Surrogate-model predictions

When P-6m2 TaN(11-20) on I41/amd HfSiO4(101) is calculated with surrogate r2SCAN+rVV10 (remark: this method failed a lab check: work of separation), the work of separation (WoS) is 2.47 J/m2. When R-3m Ge4As2Te7(0001) on I4/mmm Ba2PbO4(112) is calculated with surrogate r2SCAN+rVV10, the work of separation (WoS) is 0.51 J/m2. When La2BiO2(103) [I4/mmm] deposited on BaZnOS(010) [Cmcm] is calculated with surrogate r2SCAN+rVV10 (remark: this method failed a lab check: work of separation), the work of separation (WoS) is 0.58 J/m2. When TaB(001) [Cmcm] deposited on MgF2(100) [P42/mnm] is calculated with surrogate r2SCAN+rVV10 (remark: this method failed a lab check: work of separation), the work of separation (WoS) is 1.12 J/m2. We ran surrogate r2SCAN+rVV10 on Sm(0001) [P63/mmc] deposited on MgF2(101) [P42/mnm] (remark: this method failed a lab check: work of separation) and found that its work of separation (WoS) is 0.71 J/m2. When Bi(0001) on Ta2O5(100) (B-type pentoxide structure) is calculated with surrogate r2SCAN+rVV10 (remark: this method failed a lab check: a work of adhesion's change between two substrates), the interfacial cleavage energy is 0.33 J/m2. When Ni2Si(101) [Pnma] deposited on SrMg2Sb2(10-11) [P-3m1] is calculated with surrogate r2SCAN+rVV10 (remark: this method failed a lab check: work of separation), the work of separation (WoS) is 1.45 J/m2. When CuZn(110) on TiB(101) is calculated with surrogate r2SCAN+rVV10 (remark: this method has passed no lab check, and failed one on pairs that react), the interfacial cleavage energy is 3.02 J/m2. We ran surrogate r2SCAN+rVV10 on AgScO2(01-12) [R-3m] deposited on SiC2N4(100) [Pn-3m] and found that its work of separation (WoS) is 0.9 J/m2. When P4/mbm Ta3B2(100) on Pm-3n Mo3Ga(110) is calculated with surrogate r2SCAN+rVV10, the work of separation (WoS) is 5.36 J/m2. We ran surrogate r2SCAN+rVV10 on VRh3(100) [Pm-3m] deposited on RuB2(001) [Pmmn] and found that its work of separation (WoS) is 4.8 J/m2. When NiGe(001) [Pnma] deposited on BaO(100) [Fm-3m] is calculated with surrogate r2SCAN+rVV10 (remark: this method failed a lab check: work of separation), the work of separation (WoS) is 0.99 J/m2. When Be(10-10) [P63/mmc] deposited on Pt(100) [Fm-3m] is calculated with surrogate r2SCAN+rVV10, the work of separation (WoS) is 5.41 J/m2. When Ti2InN(0001) [P63/mmc] deposited on Rb2Te(111) [Fm-3m] is calculated with surrogate r2SCAN+rVV10 (remark: this method failed a lab check: work of separation), the work of separation (WoS) is 0.99 J/m2. When ZrSi2(021) [Cmcm] deposited on PtCoO2(11-20) [R-3m] is calculated with surrogate r2SCAN+rVV10, the work of separation (WoS) is 3.04 J/m2. We ran surrogate r2SCAN+rVV10 on YSi(010) [Cmcm] deposited on CaS(100) [Fm-3m] (remark: this method failed a lab check: work of separation) and found that its work of separation (WoS) is 0.64 J/m2. When TiNb3O6(10-11) [R-3] deposited on Li3N(10-10) [P6/mmm] is calculated with surrogate r2SCAN+rVV10, the work of separation (WoS) is 1.98 J/m2. When Os(0001) on BeO(10−10) is calculated with surrogate r2SCAN+rVV10 (remark: this method failed a lab check: a work of adhesion's change between two substrates), the interfacial cleavage energy is 1 J/m2. We ran surrogate r2SCAN+rVV10 on LaS(100) [Fm-3m] deposited on BaS(100) [Fm-3m] (remark: this method failed a lab check: work of separation) and found that its work of separation (WoS) is 0.47 J/m2. When Cr2AlC(0001) [P63/mmc] deposited on Sb2TeSe2(0001) [R3m] is calculated with surrogate r2SCAN+rVV10 (remark: this method failed a lab check: work of separation), the work of separation (WoS) is 1.85 J/m2. We ran surrogate r2SCAN+rVV10 on BP(110) [F-43m] deposited on CeO2(110) [Fm-3m] and found that its work of separation (WoS) is 1.08 J/m2. We ran surrogate r2SCAN+rVV10 on Pm-3m PrMg(100) on Fd-3m LuIr2(100) and found that its work of separation (WoS) is 3.55 J/m2. When BaTe2(101) [I4/mcm] deposited on AgCl(100) [Fm-3m] is calculated with surrogate r2SCAN+rVV10, the work of separation (WoS) is 0.76 J/m2. We ran surrogate r2SCAN+rVV10 on Fe(110) on α-cristobalite-structured SiO2(111) (remark: this method failed a lab check: a work of adhesion's change between two substrates) and found that its interfacial cleavage energy is 1.21 J/m2. When YGe(010) [Cmcm] deposited on ZrGe(001) [Pnma] is calculated with surrogate r2SCAN+rVV10, the work of separation (WoS) is 2.11 J/m2. When P-6m2 WC(10-10) on P63/m Nb3Se4(10-10) is calculated with surrogate r2SCAN+rVV10, the work of separation (WoS) is 2.05 J/m2. We ran surrogate r2SCAN+rVV10 on Al(111) on TiB(101) (remark: this method has passed no lab check, and failed one on pairs that react) and found that its interfacial cleavage energy is 3.02 J/m2. When Ba(110) on MoB2(01−12) is calculated with surrogate r2SCAN+rVV10 (remark: this method has passed no lab check, and failed one on pairs that react), the interfacial cleavage energy is 2.2 J/m2. When P21/m Nb2Se3(10-1) on I41/a CaWO4(001) is calculated with surrogate r2SCAN+rVV10 (remark: this method failed a lab check: work of separation), the work of separation (WoS) is 0.41 J/m2. We ran surrogate r2SCAN+rVV10 on HgIn(10-14) [R-3m] deposited on TaP(101) [I41md] and found that its work of separation (WoS) is 1.88 J/m2. We ran surrogate r2SCAN+rVV10 on Pb(110) [Fm-3m] deposited on YScO3(110) [Pnma] (remark: this method failed a lab check: work of separation) and found that its work of separation (WoS) is 0.69 J/m2. We ran surrogate r2SCAN+rVV10 on CuAl2(101) [I4/mcm] deposited on Mo3Ga(100) [Pm-3n] and found that its work of separation (WoS) is 4.32 J/m2.